Estimates, from a fitted model

For each compound: ML-estimated lattice parameter [Å]; ML-estimated highest Γ-point phonon frequency [cm⁻¹]; ML-estimated point of fusion [K]
Cs3H5Pd (space group P4/mbm, tetragonal) is 8.03 1383 683
CuPtSe2 (space group R-3m) is 4.101 231 1107
CuH2Pb2Cl2BrO2 (space group I41/acd, tetragonal) is 9.30 1954 754
Co2InGe (space group Fm-3m, cubic) is 5.942 234 1287
In2CoO4 (space group Fd-3m, cubic) is 8.61 637 2103
Nb0.15Mn0.0504Ti0.7896Cr2.01 (space group Fd-3m, cubic) is 7.47 408 1855
CuSnO3 (space group R-3) is 5.201 674 1679
Mo3O4 (space group R-3, rhombohedral) is 8.61 657 1676
GaCoSe7As3 (space group P63, hexagonal) is 8.25 304 789
SnMgAs2 (space group I-42d, tetragonal) is 6.087 301 1046
Ir8Sr9O24 (space group R-3c, rhombohedral) is 5.325 632 1805
AgInK2Br6 (space group Fm-3m, cubic) is 10.99 210 752
B4GdRu4 (space group P42/n, tetragonal) is 7.81 707 2070
Fe4CeGe12 (space group Im-3, cubic) is 7.70 310 1187
NaCs2TmBr6 (space group Fm-3m) is 11.26 199 1048
HoHg3 (space group P63/mmc) is 6.232 130 1092